Machine-learning estimates, not calculations

| formula | method | work of separation [J/m²] |
|---|---|---|
| Pm-3m VRh3(100) on P6/mmm YGa2(10-11) | estimated r2SCAN+rVV10 | 3.8 |
| Fm-3m PbTe(111) on R-3m NaHF2(11-20) | estimated r2SCAN+rVV10 | 0.2 |